Machine-learning estimates, not calculations

According to surrogate r²SCAN+rVV10, tetragonal MoO2(101) on Al(110) has a separation work of 2.33 J/m2. According to surrogate r²SCAN+rVV10, Pm-3n Mo3Ga(100) on Fm-3m ScS(100) has a separation work of 2.01 J/m2. At the surrogate r²SCAN+rVV10 level, Ga(010) on TaSi2(0001) (C40 structure) (remark: this method has passed no lab check, and failed one on pairs that react) shows an ideal work of separation (W_sep) of 2.51 J/m2. At the surrogate r²SCAN+rVV10 level, SrF2(110) on Cu2ZnGeSe4(001) shows a separation work of 0.38 J/m2. At the surrogate r²SCAN+rVV10 level, Fd-3m Y2Ti2O7(110) on Pm-3m CsCl(110) shows a separation work of 0.49 J/m2. According to surrogate r²SCAN+rVV10, α-W(110) on La2O2S(0001) (remark: this method failed a lab check: work of separation) has a separation work of 1.5 J/m2. According to surrogate r²SCAN+rVV10, LiZn(111) on CdCl2(0001) (remark: this method failed a lab check: work of separation) has a separation work of 0.41 J/m2. At the surrogate r²SCAN+rVV10 level, an Al(001) coating on baddeleyite-type HfO2(001) (remark: this method failed a lab check: a work of adhesion's change between two substrates) shows an ideal work of separation (W_sep) of 1.28 J/m2. According to surrogate r²SCAN+rVV10, TiGe2(010) on Cr2AlC(0001) has a separation work of 4.24 J/m2. According to surrogate r²SCAN+rVV10, Nb6C5(11-1) on HfW2(111) has a separation work of 4.45 J/m2. According to surrogate r²SCAN+rVV10, WO3(001) on CaMoO4(001) has a separation work of 0.52 J/m2. According to surrogate r²SCAN+rVV10, Al(100) on VRh3(111) has a separation work of 4.28 J/m2. According to surrogate r²SCAN+rVV10, I4/mmm HfH2(101) on P63/mmc Er(0001) has a separation work of 2.31 J/m2. At the surrogate r²SCAN+rVV10 level, Pm-3m ScRh3(110) on Immm Rb2PtS2(013) (remark: this method failed a lab check: work of separation) shows a separation work of 1.76 J/m2. According to surrogate r²SCAN+rVV10, Sr3SnO(110) on Ag(111) has a separation work of 1.04 J/m2. At the surrogate r²SCAN+rVV10 level, Mo3Ga(100) on BaGeF6(01-12) (remark: this method failed a lab check: work of separation) shows a separation work of 0.99 J/m2.